* Ca4TiN4 [P-1, no. 2], Ge_N defect, in the growth limit that most favours this defect: ML-r2SCAN with HSE06 band edges (remark: further charges may be stable) defect formation enthalpy with the Fermi energy at midgap 2.8 eV
* SrSc4Al5 [P4/mmm, no. 123]: ML-r²SCAN bulk modulus 65 GPa
* Ag2ScZr2S6 [P-31m, no. 162], (0001) face: ML-r²SCAN surface formation energy 0.3 J m-2
* a-ZrO2 with a Ca3Ta metal gate: ML-r²SCAN (remark: a learned potential made the glass) work of adhesion Wad for rigid separation 3.5 J m-2
* ErH3 [Fm-3m]: ML-HSE06 (remark: 4f levels left out) predicted VBM–CBM gap 0.0 eV
* monolayer WS2 on AuIn2(111): ML-r2SCAN+rVV10 with HSE06 band edges (remark: this method failed a lab check) φBn 0.6 eV
* ZnAl2GeN4 [I-42m, no. 121], Fe_Ge defect: an ML model of the study of a defect (r2SCAN, against HSE06's band edges) (remark: further charges may be stable) formation energy of the defect with the Fermi level at mid-gap, under growth conditions that favour it 2.1 eV
* Sc3SbPO [P2_1/m, no. 11]: ML-r²SCAN shear modulus of elasticity 46 GPa
* Ba3MgNb2O9(11-20)/RbHoO2(10-14) interface: ML-r2SCAN+rVV10 with HSE06 band edges (remark: 4f levels left out) valence band offset Ev(Ba3MgNb2O9) − Ev(RbHoO2) -0.9 eV
* Y4MgS7 [Cm]: ML-r²SCAN conduction-band effective mass 0.6 m_0
* melt-quenched amorphous Se0.67S0.21Ge0.12: ML-r2SCAN+rVV10 (remark: a learned potential made the glass) mass per unit volume 3.7 g/cm3
* Y6In4Ga4Si9Pt12 [R-3m, no. 166]: ML-r²SCAN formation enthalpy -1.0 eV/atom
* SiTeI2 [Pna21], (010) surface: ML-r²SCAN surface formation energy 0.0 J m-2
* Y3Se [Pnma, no. 62], (021) face: ML-r²SCAN work function 3.1 eV
* CdTe [F-43m], As on Te's site, in the growth that favours it most: ML-r2SCAN+rVV10 with HSE06 band edges (remark: further charges may be stable) defect formation enthalpy with the Fermi energy at midgap 0.4 eV
* interface of SrZrO3 with LaAl0.25Ga0.75O3, pseudomorphic on YLuO3(001): an ML model of a dielectric-dependent hybrid+SOC (remark: this method failed a lab check) valence band offset Ev(SrZrO3) − Ev(LaAl0.25Ga0.75O3) -0.6 eV
* LiAlTeSe [Cc, no. 9], (010) face, from the bulk band edges: ML-HSE06 VBM depth below vacuum 6.4 eV
* Ta-ended Ta2B(001) covered by Pd(001): ML-r2SCAN+rVV10 (remark: this method failed a lab check) reversible work per unit area to separate the interface into two free surfaces 5.7 J m-2
* Ge/In0.375Al0.25Ga0.375As0.5625P0.4375 on Si0.375Ge0.625(001): ML-HSE06+SOC (remark: this method failed a lab check) conduction band offset Ec(In0.375Al0.25Ga0.375As0.5625P0.4375) − Ec(Ge) 0.1 eV
* interface of In0.1875Al0.125Ga0.6875P with Al0.4375Ga0.5625As, pseudomorphic on GaAs(001): ML-HSE06+SOC (remark: this method failed a lab check) conduction band offset Ec(Al0.4375Ga0.5625As) − Ec(In0.1875Al0.125Ga0.6875P) 0.2 eV
* Hf2Ti6PbO17 [P-4b2, no. 117]: ML-r²SCAN average lattice thermal conductivity κL at room temperature without isotope scattering (Boltzmann transport equation, r2SCAN) 2.0 W/m-K
* TeO3(01-12)/Li2S(111) interface: ML-r2SCAN+rVV10 with HSE06 band edges valence band offset Ev(TeO3) − Ev(Li2S) -2.3 eV
* Ta3Ge2 [P4/mbm, no. 127]: ML-r²SCAN predicted VBM–CBM gap 0.0 eV
* Sr5Mo2O10 [P1]: ML-HSE06 predicted VBM–CBM gap 1.6 eV
* Ge7Te12IF3 [P-3m1]: ML-HSE06 predicted VBM–CBM gap 0.5 eV
* Zn2BiPt8O15 [C2/m]: ML-r2SCAN+U shear modulus of elasticity 61 GPa
* Y(HAsO3)(H2AsO2)·2H2O [P212121]: ML-r2SCAN+rVV10 hole effective mass 6 m_0
* AlInAs2(100) [zincblende (110)]/Ta(110) stack: ML-r2SCAN+rVV10 (remark: this method failed a lab check) work per unit area to separate the interface into two free surfaces 2.9 J m-2
* Cs2NpF8 [I4/mmm, no. 139]: ML-r2SCAN+U and HSE06 static dielectric constant ε0 6.1
* Co4Be3Ge [P3m1], (01-13) surface: ML-r²SCAN surface formation energy 2.3 J m-2
* Y12Ni6Ga [Im-3, no. 204]: ML-r²SCAN ωp 1.6 eV
* Co2IrO4 [C2/m, no. 12]: ML-HSE06 ion-clamped dielectric constant 6.6